Machine-learning estimates for materials that may not exist

* melt-quenched amorphous La0.74Zr0.26O1.63: ML-r2SCAN+rVV10 (remark: a learned potential made the glass) formation energy -3.7 eV/atom
* melt-quenched amorphous Zr0.62Sr0.25Hf0.13O1.75: ML-r2SCAN+rVV10 (remark: a learned potential made the glass) formation energy -3.6 eV/atom
* a-B15Co71Fe14: ML-DFT-r2SCAN (remark: a learned potential made the glass) formation energy 0.0 eV/atom
* melt-quenched amorphous Ge13Sb22Se23W42: ML-r2SCAN+rVV10 (remark: a learned potential made the glass) formation energy 0.1 eV/atom
* melt-quenched amorphous Si0.69Al0.31OxNy (N/(N+O) = 0.18): ML-r2SCAN+rVV10 (remark: a learned potential made the glass) formation energy -2.6 eV/atom
* melt-quenched amorphous As8Ge16Se76: ML-r2SCAN+rVV10 (remark: a learned potential made the glass) formation energy -0.1 eV/atom
* melt-quenched amorphous Mg0.64Hf0.24Zn0.12O1.24: ML-r2SCAN+rVV10 (remark: a learned potential made the glass) formation energy -3.0 eV/atom
* amorphous Ga81In11Zr5Zn3 oxide: ML-r2SCAN+rVV10 (remark: a learned potential made the glass) formation energy -2.1 eV/atom
* amorphous Ni82Ta18 oxide: ML-r2SCAN+rVV10 (remark: a learned potential made the glass) formation energy -1.9 eV/atom
* melt-quenched amorphous Si0.75B0.14H0.11 (density 2.672 g/cm³): ML-r2SCAN+rVV10 (remark: a learned potential made the glass) formation energy 0.3 eV/atom
* melt-quenched amorphous Ca0.95Hf0.05O1.05: ML-r2SCAN+rVV10 (remark: a learned potential made the glass) formation energy -3.0 eV/atom
* melt-quenched amorphous Ge33S26Sb41: ML-r2SCAN+rVV10 (remark: a learned potential made the glass) formation energy 0.0 eV/atom
* amorphous Ir37In36Zn16Sn11 oxide: ML-r2SCAN+rVV10 (remark: a learned potential made the glass) formation energy -1.7 eV/atom
* a-B8Fe69P20Zr3: ML-DFT-r2SCAN (remark: a learned potential made the glass) formation energy -0.2 eV/atom
* amorphous Ta50Hf30Co20 oxide: ML-r2SCAN+rVV10 (remark: a learned potential made the glass) formation energy -3.1 eV/atom
* a-Fe84Ni10Zr6: ML-DFT-r2SCAN (remark: a learned potential made the glass) formation energy 0.1 eV/atom
* melt-quenched amorphous Ta0.59Ge0.26W0.09Si0.06O2.385: ML-r2SCAN+rVV10 (remark: a learned potential made the glass) formation energy -2.6 eV/atom
* melt-quenched amorphous Hf0.45Si0.45Y0.1OxNy (N/(N+O) = 0.37): ML-r2SCAN+rVV10 (remark: a learned potential made the glass) formation energy -2.6 eV/atom
* amorphous Cs77Sn23 oxide: ML-r2SCAN+rVV10 (remark: a learned potential made the glass) formation energy -1.8 eV/atom
* amorphous Al38Hf32Y30 oxide: ML-r2SCAN+rVV10 (remark: a learned potential made the glass) formation energy -3.6 eV/atom
* melt-quenched amorphous Al0.3Hf0.28Nb0.22Ta0.2O2.06: ML-r2SCAN+rVV10 (remark: a learned potential made the glass) formation energy -3.2 eV/atom
* melt-quenched amorphous Ge16Sb10Se28Te46: ML-r2SCAN+rVV10 (remark: a learned potential made the glass) formation energy 0.0 eV/atom
* amorphous Sb39Si40Te21: ML-r2SCAN+rVV10 (remark: a learned potential made the glass) formation energy 0.1 eV/atom
* melt-quenched amorphous Nb0.4Ta0.33Zr0.27O2.365: ML-r2SCAN+rVV10 (remark: a learned potential made the glass) formation energy -3.1 eV/atom